Machine-learning estimates, not calculations

surrogate r²SCAN+rVV10 predicts that Nb₃Au (111) on top of TlBiS₂ (0001) (remark: this method failed a lab check: work of separation) has a work of separation of 1.9 J/m².

surrogate r²SCAN+rVV10 predicts that CuMnAs (001) on top of GdScO₃ (100) (remark: this method failed a lab check: work of separation) has a work of separation of 1.5 J/m².

surrogate r²SCAN+rVV10 predicts that Im-3m Nb(110) on Pm-3m HoTl(111) has a work of separation of 2.7 J/m².

surrogate r²SCAN+rVV10 gives Fd-3m ZnGa2O4(100) on R-3m CuCrO2(1-102) a work of separation of 2.1 J/m².

surrogate r²SCAN+rVV10 predicts that TmIn₃ (100) on top of cubic NbN (100) has a work of separation of 2.1 J/m².

surrogate r²SCAN+rVV10 gives a Ta (110)/Ti-terminated orthorhombic perovskite-type CaTiO₃ (010) stack (remark: this method failed a lab check: a work of adhesion's change between two substrates) a work of separation of 2.6 J/m².

surrogate r²SCAN+rVV10 predicts that ScAl₃ (111) on top of WC (112̄0) has a work of separation of 4.1 J/m².

surrogate r²SCAN+rVV10 predicts that ThRh₃ (111) on top of PtSe₂ (0001) has a work of separation of 1.9 J/m².

surrogate r²SCAN+rVV10 predicts that K₃OI (100) on top of RbAu (110) has a work of separation of 0.4 J/m².

surrogate r²SCAN+rVV10 predicts that LiPd (101̄1) on top of SrSi₆N₈ (100) (remark: this method failed a lab check: work of separation) has a work of separation of 2.4 J/m².

surrogate r²SCAN+rVV10 gives a Pd (111)/Si-terminated caesium chloride-type RuSi (111) stack (remark: this method has passed no lab check, and failed one on pairs that react) a work of separation of 4.3 J/m².

surrogate r²SCAN+rVV10 predicts that rhombohedral GeTe (112̄0) on top of K₃Sb (101̄0) has a work of separation of 0.6 J/m².